# Surrogate-model predictions for materials that may not exist (not calculations)

Calculations on intermetallic Ti$_5$AlZn$_6$ [Immm, #71] with ML-r2SCAN meta-GGA yield an electrical resistivity times electron MFP of 21 ×10⁻¹⁶ Ω m².

Calculations on the cobalt platinum tin arsenide CoPtSnAs [P3m1, #156] with ML-r2SCAN meta-GGA yield an electrical resistivity times electron MFP of 13 ×10⁻¹⁶ Ω m².

With ML-r2SCAN meta-GGA, we obtain for intermetallic In$_2$Ga$_4$Pd [Cmmm, #65] an electrical resistivity times electron MFP of 10 ×10⁻¹⁶ Ω m².

With ML-r2SCAN meta-GGA, we obtain for LaRuZn2 [P21/m] an electrical resistivity times electron MFP of 19 ×10⁻¹⁶ Ω m².

Calculations on TeNbMoGa [P4mm] with ML-r2SCAN meta-GGA yield an electrical resistivity times electron MFP of 28 ×10⁻¹⁶ Ω m².

With ML-r2SCAN meta-GGA, we obtain for intermetallic Hf$_2$Zn$_2$Ni$_2$Ir [C2/m, #12] an electrical resistivity times electron MFP of 15 ×10⁻¹⁶ Ω m².

With ML-r2SCAN meta-GGA, we obtain for the dysprosium indium oxide Dy$_3$InO [Pm$\bar{3}$m, #221] an electrical resistivity times electron MFP of 17 ×10⁻¹⁶ Ω m².

With ML-r2SCAN meta-GGA, we obtain for intermetallic Ni$_2$Pt$_3$Cu$_4$ [C2/m, #12] an electrical resistivity times electron MFP of 12 ×10⁻¹⁶ Ω m².

With ML-r2SCAN meta-GGA, we obtain for YZr$_{10}$Sc$_2$InSn$_7$ [Cmcm, #63] an electrical resistivity times electron MFP of 26 ×10⁻¹⁶ Ω m².

Calculations on the barium palladium antimonide Ba$_2$PdSb$_5$ [I4mm, #107] with ML-r2SCAN+rVV10 yield an electrical resistivity times electron MFP of 27 ×10⁻¹⁶ Ω m².

With ML-r2SCAN+rVV10, we obtain for Sr3Cr6SnTe20 [P4/mmm] an electrical resistivity times electron MFP of 49 ×10⁻¹⁶ Ω m².

Calculations on intermetallic In$_2$CrPt [Pc, #7] with ML-r2SCAN meta-GGA yield an electrical resistivity times electron MFP of 24 ×10⁻¹⁶ Ω m².